Estimates, from a fitted model

For each compound: ML-estimated lattice constant c [ångströms]; ML-estimated thermal conductivity [W/(m K)]; ML-estimated enthalpy of formation [eV atom⁻¹]; ML-estimated highest phonon frequency [cm⁻¹]; ML-estimated mean atomic volume [Å^3]
tetragonal BaTi0.98Zr0.02O3 (P4mm) 4.377, 3.9, -3.46, 573, 12.90
hexagonal DyTi6Sn6 (P6/mmm) 8.17, 7.2, -0.51, 297, 20.1
tetragonal NiH8SeO8 (I-4c2) 10.89, 1.7, -1.02, 2960, 9.16
YGa1.9Al0.1 (P6/mmm) 4.506, 18, -0.70, 301, 20.9
hexagonal V3SiO6 (P6_3/mcm) 9.82, 5.0, -2.71, 868, 9.99
tetragonal YNaCr2O8 (I-4) 9.85, 3.1, -2.31, 912, 12.63
hexagonal Ca3CoHN3 (P6_3/m) 7.39, 3.7, -0.85, 1658, 14.54
hexagonal Ce5In3 (P6_3/mcm) 6.76, 1.4, -0.51, 153, 31.2
Na2IrF6 (P-31m) 5.79, 2.3, -2.31, 597, 13.21
hexagonal Gd2Al (P6_3/mmc) 6.90, 6.6, -0.37, 208, 27.0
hexagonal BaTb2Ga9 (P6/mmm) 8.14, 14, -0.54, 241, 21.0
hexagonal Pb0.7Sb0.3 (P6_3/mmc) 7.35, 9, -0.07, 87.9, 30.5
Na2V5O13 (I4mm) 6.87, 2.7, -2.39, 1036, 12.61
tetragonal K23Sn9Au10.8F1.2 (I-42m) 12.22, 0.66, -0.45, 208, 33.7
tetragonal TiAlSn (I4_1md) 7.12, 11, -0.38, 345, 18.52
rhombohedral SrZrB2O6 (R3c) 16.71, 4.6, -3.23, 1295, 12.12
CeCuSeB (P4/nmm) 10.58, 4.7, -0.93, 595, 17.87
tetragonal RbNa2CdF5 (P4/mbm) 8.78, 1.5, -2.78, 478, 15.87
hexagonal Mn0.93Co0.07NiGe (P6_3/mmc) 5.86, 8, -0.32, 300, 12.94
trigonal Sr3NbCo3Si2O14 (P321) 5.17, 1.5, -2.64, 978, 12.84
hexagonal PdRu2 (P6_3/mmc) 6.74, 72, 0.05, 248, 13.93